Estimates for ideal, clean interfaces

{"formula": "film of bismuth vanadate (010) [Pbcn] on lithium chloride (100) [Fm-3m]", "xc": "ML-estimated r²SCAN+rVV10", "interface separation energy [J m⁻²]": 0.7}
{"formula": "film of potassium tetrachloroplatinate (001) [P4/mmm] on scandium tantalate (11-1) [P2/c]", "xc": "ML-estimated r²SCAN+rVV10", "interface separation energy [J m⁻²]": 0.3}
{"formula": "P-31m Li2ZrF6(10-11) on Cmcm MgTi2O5(001)", "xc": "ML-estimated r²SCAN+rVV10", "interface separation energy [J m⁻²]": 0.8}
{"formula": "film of Cu2SnTe3(010) [Imm2] on hafnium oxide (001) [P42/nmc]", "xc": "ML-estimated r²SCAN+rVV10", "remark": "this method failed a lab check: work of separation", "interface separation energy [J m⁻²]": 0.3}
{"formula": "film of Co2FeAl(110) [Fm-3m] on trivanadium silicide (110) [Pm-3n]", "xc": "ML-estimated r²SCAN+rVV10", "interface separation energy [J m⁻²]": 4.5}
{"formula": "film of molybdenum monoboride (001) [I41/amd] on NdGa2(0001) [P6/mmm]", "xc": "ML-estimated r²SCAN+rVV10", "interface separation energy [J m⁻²]": 3.3}
{"formula": "film of strontium selenide (100) [Fm-3m] on barium peroxide (001) [I4/mmm]", "xc": "ML-estimated r²SCAN+rVV10", "interface separation energy [J m⁻²]": 0.4}
{"formula": "Ta(110) on Pd2Si(11−21) (Fe2P structure)", "xc": "ML-estimated r²SCAN+rVV10", "remark": "this method has passed no lab check, and failed one on pairs that react", "work of interfacial separation per unit area [J m⁻²]": 4}
{"formula": "P63/mmc NiSb(0001) on P-3m1 ZrTe2(0001)", "xc": "ML-estimated r²SCAN+rVV10", "interface separation energy [J m⁻²]": 2}
{"formula": "Fm-3m Co(110) on R-3 ZnSnF6(01-12)", "xc": "ML-estimated r²SCAN+rVV10", "remark": "this method failed a lab check: work of separation", "interface separation energy [J m⁻²]": 0.6}
{"formula": "Fm-3m ErSb(100) on Fm-3m Pb(111)", "xc": "ML-estimated r²SCAN+rVV10", "interface separation energy [J m⁻²]": 0.8}
{"formula": "film of cesium dichloroiodide (01-12) [R-3m] on vanadium pentoxide (001) [P21/m]", "xc": "ML-estimated r²SCAN+rVV10", "interface separation energy [J m⁻²]": 0.3}
{"formula": "film of Sr2GeSe4(010) [Ama2] on ScNiSb(110) [F-43m]", "xc": "ML-estimated r²SCAN+rVV10", "interface separation energy [J m⁻²]": 1.6}
{"formula": "film of Pt2B(10-10) [P63/mmc] on lithium iodide (110) [Fm-3m]", "xc": "ML-estimated r²SCAN+rVV10", "remark": "this method failed a lab check: work of separation", "interface separation energy [J m⁻²]": 0.6}
{"formula": "film of vanadium diboride (10-11) [P6/mmm] on tricalcium tungstate (10-1) [P21/c]", "xc": "ML-estimated r²SCAN+rVV10", "remark": "this method failed a lab check: work of separation", "interface separation energy [J m⁻²]": 1.3}
{"formula": "NiAl(110) on Sr-ended SrVO3(001) (cubic perovskite structure)", "xc": "ML-estimated r²SCAN+rVV10", "remark": "this method has passed no lab check, and failed one on pairs that react", "work of interfacial separation per unit area [J m⁻²]": 1}
{"formula": "film of Hf5Si3(0001) [P63/mcm] on hafnium ditelluride (0001) [P-3m1]", "xc": "ML-estimated r²SCAN+rVV10", "interface separation energy [J m⁻²]": 1.6}
{"formula": "film of PZT 50/50 (110) [I4mm] [perovskite (100)] on gold(III) oxide (110) [Fdd2]", "xc": "ML-estimated r²SCAN+rVV10", "interface separation energy [J m⁻²]": 1.9}
{"formula": "film of yttrium dihydride (111) [Fm-3m] on cobalt(0001) [P63/mmc]", "xc": "ML-estimated r²SCAN+rVV10", "interface separation energy [J m⁻²]": 2.4}
{"formula": "film of zinc germanium arsenide (100) [I-42d] on calcium zirconate (010) [Pnma]", "xc": "ML-estimated r²SCAN+rVV10", "interface separation energy [J m⁻²]": 1.2}
{"formula": "film of magnesium orthosilicate (101) [Pnma] on beryllium telluride (110) [F-43m]", "xc": "ML-estimated r²SCAN+rVV10", "interface separation energy [J m⁻²]": 1.4}
{"formula": "film of AuZn(110) [Pm-3m] on erbium arsenide (100) [Fm-3m]", "xc": "ML-estimated r²SCAN+rVV10", "interface separation energy [J m⁻²]": 1.4}
{"formula": "film of CoPt(100) [P4/mmm] on indium(001) [I4/mmm]", "xc": "ML-estimated r²SCAN+rVV10", "interface separation energy [J m⁻²]": 2.8}
{"formula": "Pd(001) on Ta2B(101) (CuAl2 structure)", "xc": "ML-estimated r²SCAN+rVV10", "remark": "this method has passed no lab check, and failed one on pairs that react", "work of interfacial separation per unit area [J m⁻²]": 4.9}
{"formula": "film of Mo3Al2C(100) [P4132] on iridium(100) [Fm-3m]", "xc": "ML-estimated r²SCAN+rVV10", "interface separation energy [J m⁻²]": 5.2}
{"formula": "film of lanthanum(0001) [P63/mmc] on Ni3Sn4(100) [C2/m]", "xc": "ML-estimated r²SCAN+rVV10", "interface separation energy [J m⁻²]": 3}
{"formula": "film of tin telluride (110) [Fm-3m] on alumina(100) [C2/m]", "xc": "ML-estimated r²SCAN+rVV10", "interface separation energy [J m⁻²]": 0.3}
{"formula": "film of zirconium monosulfide (001) [P4/nmm] on niobium ditelluride (10-1) [C2/m]", "xc": "ML-estimated r²SCAN+rVV10", "interface separation energy [J m⁻²]": 0.6}
{"formula": "film of tin(100) [I41/amd] on NdMg2(111) [Fd-3m]", "xc": "ML-estimated r²SCAN+rVV10", "interface separation energy [J m⁻²]": 2.1}
{"formula": "P63/mmc Ti2AlC(0001) on C2/m Ga4GeO8(20-1)", "xc": "ML-estimated r²SCAN+rVV10", "remark": "this method failed a lab check: work of separation", "interface separation energy [J m⁻²]": 3.3}
{"formula": "film of dysprosium(10-11) [P63/mmc] on calcium telluride (100) [Fm-3m]", "xc": "ML-estimated r²SCAN+rVV10", "remark": "this method failed a lab check: work of separation", "interface separation energy [J m⁻²]": 0.9}
{"formula": "film of V3S(110) [I-42m] on lithium telluride (111) [Fm-3m]", "xc": "ML-estimated r²SCAN+rVV10", "remark": "this method failed a lab check: work of separation", "interface separation energy [J m⁻²]": 0.8}